Q: What does ML-HSE give for Ho2TiS5 (No. 62) (remark: 4f levels left out)?
A: The estimated E_gap is 1.73 eV.

Q: What does ML-GW (G₀W₀@r2SCAN) give for Cs12SbPb5Sn3S4 (No. 1)?
A: The estimated E_gap is 1.49 eV.

Q: What does ML-HSE give for Mn3VTe4 (No. 166)?
A: The estimated E_gap is 1.10 eV.

Q: What does ML-HSE give for C9H6DyN3O7 (P-1) (remark: 4f levels left out)?
A: The estimated E_gap is 3.79 eV.

Q: What does ML-HSE give for Sr6As3P (No. 14)?
A: The estimated E_gap is 1.39 eV.

Q: What does ML-G0W0 with spin-orbit coupling give for Mg5Se4S (No. 71)?
A: The estimated E_gap is 3.44 eV.

Task: estimate the ML-HSE result for RbGaSe2 (C2/c).
Answer: estimated E_gap 3.15 eV

Task: estimate the ML-HSE result for NiSnS2 (No. 53).
Answer: estimated E_gap 0.98 eV